* ordered CuIn<sub>0.5</sub>Al<sub>0.5</sub>SeS in C2: ML-r2SCAN meta-GGA (remark: without LO-TO splitting) maximum zone-center phonon frequency (no LO-TO splitting) 407 cm^-1
* Na<sub>3</sub>Ca<sub>6</sub>ScP<sub>6</sub>O<sub>24</sub> in R-3c: ML-r2SCAN meta-GGA (remark: without LO-TO splitting) maximum zone-center phonon frequency (no LO-TO splitting) 1150 cm^-1
* HfCs<sub>2</sub>Cl<sub>4</sub>F<sub>2</sub> in C2/m: ML-r2SCAN meta-GGA (remark: without LO-TO splitting) maximum zone-center phonon frequency (no LO-TO splitting) 533 cm^-1
* Sc2TaAlBi2O10 in Pnma: ML-r2SCAN meta-GGA (remark: without LO-TO splitting) maximum zone-center phonon frequency (no LO-TO splitting) 856 cm^-1
* KRb3U4Te12Cl4 in Pc: ML-r2SCAN meta-GGA (remark: without LO-TO splitting) maximum zone-center phonon frequency (no LO-TO splitting) 229 cm^-1
* Bi<sub>23</sub>YGe<sub>2</sub>O<sub>40</sub> in P1: ML-r2SCAN meta-GGA (remark: without LO-TO splitting) maximum zone-center phonon frequency (no LO-TO splitting) 751 cm^-1
* lithium fluorosilicate in P321: ML-r2SCAN+rVV10 (remark: without LO-TO splitting) maximum zone-center phonon frequency (no LO-TO splitting) 773 cm^-1
* SrHfAl<sub>2</sub>O<sub>6</sub> in R-3: ML-HSE06 hybrid DFT (remark: without LO-TO splitting) maximum zone-center phonon frequency (no LO-TO splitting) 792 cm^-1
* Tl2Se3 in Imm2: ML-HSE06 hybrid DFT (remark: without LO-TO splitting) maximum zone-center phonon frequency (no LO-TO splitting) 221 cm^-1
* B<sub>22</sub>P<sub>3</sub>Se<sub>4</sub> in Aea2: ML-r2SCAN meta-GGA (remark: without LO-TO splitting) maximum zone-center phonon frequency (no LO-TO splitting) 1117 cm^-1
* WV<sub>3</sub>Se<sub>8</sub> in Cm: ML-r2SCAN+rVV10 (remark: without LO-TO splitting) maximum zone-center phonon frequency (no LO-TO splitting) 361 cm^-1
* KBiC<sub>2</sub>O<sub>6</sub> in P2<sub>1</sub>: ML-r2SCAN meta-GGA (remark: without LO-TO splitting) maximum zone-center phonon frequency (no LO-TO splitting) 1594 cm^-1
* YSbO<sub>3</sub> in Pnma: ML-r2SCAN+U (remark: without LO-TO splitting) maximum zone-center phonon frequency (no LO-TO splitting) 643 cm^-1
* IrLuO<sub>4</sub> in Cmc2<sub>1</sub>: ML-r2SCAN meta-GGA (remark: without LO-TO splitting) maximum zone-center phonon frequency (no LO-TO splitting) 739 cm^-1
* Ti<sub>2</sub>NbO<sub>6</sub> in P1: ML-r2SCAN+U (remark: without LO-TO splitting) maximum zone-center phonon frequency (no LO-TO splitting) 807 cm^-1
* Ti<sub>2</sub>VO<sub>10</sub>Ta<sub>2</sub> in Cmm2: ML-r2SCAN+U (remark: without LO-TO splitting) maximum zone-center phonon frequency (no LO-TO splitting) 849 cm^-1